Estimates from a network trained on simulations for possibly hypothetical materials (not simulated directly).

At the ML-r2SCAN+U shifted to the HSE06 gap level, SrY₂Fe₂O₇ [I4mm, no. 107] shows a direct optical absorption onset E_onset at 1 μm⁻¹ of 3.8 eV.
According to ML-DFT (r2SCAN), Li₂TiOS₂ [P-4m2, no. 115] has an averaged LO-phonon energy E_LO of 62 meV.